| compound | space group | case | theory | result |
|---|---|---|---|---|
| MgB4O7 | Cmcm | (110) surface, from the bulk band edges | ML-r2SCAN+U | ionization potential 7.28 eV |
| 1L-ZrS2 contacted by Pd(100) | - | - | ML-r2SCAN+rVV10 | unrelaxed work of separation 1.79 J/m² |